The reference value for the ML-estimated resistivity ρ of Eu₄Al₉Ga₆Ni₄ is 13.0 μΩ cm. We note that Mg₆Fe₆C has an ML-estimated electrical resistivity ρ of 130 μΩ-cm. Exercise 4. Use the fact that the ML-estimated specific electrical resistance of Ti₆Ni₁₆Ge₇ is 170 μΩ cm.